Estimates, from a fitted model

Columns: ML-estimated highest Raman-active frequency [cm⁻¹]; ML-estimated volume per atom [Å^3]
KInS5 = 444 26
V16H8Br2N2O2 = 1219 10.2
FeSbSe3 = 264 24
P21/c AlCoGd2O6 = 728 10.6
PrBi2CoO6 = 664 14.1
Cd3In8Se3S12 = 335 24
Ce3Y4O12 = 614 14.1
LaBe2Sb2 = 470 22
AgSiMo = 404 15.2
ditungsten nitride = 562 11.9
TmCa2Zn3O7 = 662 13.0
TmAl2ClO4 = 861 12.7
Te3Cl2O = 604 27
Ni3O4 = 622 9.6
TlVGe3O9 = 1014 14.8
H6OCl4 = 2819 15.0
Rb2LiAlF6 = 569 13.7
SnS3 = 441 23
NaGeSi2O6 = 1111 11.1
RuS5Se15Sr18 = 232 29
ZrP2H4O9 = 2692 11.2
ZnBi4S7 = 317 25
KHoBeF6 = 787 13.5
CAsORb2S2Cl5 = 1225 27
BaKH3 = 877 21
La2Ir2O7 = 647 12.7
silane = 2453 13.8
Li2La4NbSb3O16 = 802 13.3
SbZrF = 345 19.7
NaLaSi2O6 = 1051 13.2
Br2Ga3Ho3O8 = 748 15.0
BaV2Ni2H4O10 = 2077 10.8